Machine-learning estimates, not calculations

[ML-predicted r2SCAN+rVV10] LaCuO2(01-12) grown on Pr2O2Te(101): ideal work of separation = 0.88 J/m^2
[ML-predicted r2SCAN+rVV10] HfS2(0001) grown on InS(101): ideal work of separation = 0.44 J/m^2
[ML-predicted r2SCAN+rVV10] CuPd(110)/MgCO3(10−14) (calcite type) (remark: this method failed a lab check: a work of adhesion's change between two substrates): ideal work of separation = 0.59 J/m^2
[ML-predicted r2SCAN+rVV10] Cs2S3(010) grown on NaYS2(10-14): ideal work of separation = 0.52 J/m^2
[ML-predicted r2SCAN+rVV10] Pnma PdGe(011) on Cmcm CrB(010): ideal work of separation = 2.91 J/m^2
[ML-predicted r2SCAN+rVV10] Pm-3m ZrIr3(111) on I4/mcm Ni2B(110): ideal work of separation = 4.43 J/m^2
[ML-predicted r2SCAN+rVV10] BP(110) grown on ilmenite-type CaSnO3(10-14): ideal work of separation = 1.97 J/m^2
[ML-predicted r2SCAN+rVV10] I4/mcm TiSb2(110) on R-3c GaF3(0001) (remark: this method failed a lab check: work of separation): ideal work of separation = 1.28 J/m^2
[ML-predicted r2SCAN+rVV10] Fe(110)/SrO(110) (rock salt type) (remark: this method failed a lab check: a work of adhesion's change between two substrates): ideal work of separation = 1.51 J/m^2
[ML-predicted r2SCAN+rVV10] Sr3Ti2O7(001) grown on ThCl4(001): ideal work of separation = 0.87 J/m^2
[ML-predicted r2SCAN+rVV10] I-42d ZnSiAs2(110) on Fm-3m CeO2(110): ideal work of separation = 1.65 J/m^2
[ML-predicted r2SCAN+rVV10] P63/mmc Er(10-10) on Fm-3m NaH(100) (remark: this method failed a lab check: work of separation): ideal work of separation = 0.81 J/m^2
[ML-predicted r2SCAN+rVV10] Fm-3m DyH2(111) on Fm-3m AcH2(111): ideal work of separation = 0.94 J/m^2
[ML-predicted r2SCAN+rVV10] Ti2N(111) grown on Li2PdO2(001) (remark: this method failed a lab check: work of separation): ideal work of separation = 2.65 J/m^2
[ML-predicted r2SCAN+rVV10] LaCd(100) grown on PtP2(100) (remark: this method failed a lab check: work of separation): ideal work of separation = 3.23 J/m^2
[ML-predicted r2SCAN+rVV10] RuAl(111) grown on cubic GeTe(111) (remark: this method failed a lab check: work of separation): ideal work of separation = 3.34 J/m^2